| compound | symmetry | theory | result |
|---|---|---|---|
| Ga3Pd4Ca2Ge | No. 115 | ML-r2SCAN | absorption of a small sphere in water (400 to 700 nm) 32.7 μm²/μm³ |
| AuVTi2 | No. 123 | ML-r2SCAN | hydrostatic bulk modulus 138 GPa |
| ScCsTe2 | No. 166 | ML-r2SCAN+rVV10 | Debye temperature of the mean phonon frequency 201 K |
| Sr2CO3 | No. 71 | ML-r2SCAN | mean sound speed 3.25 km/s |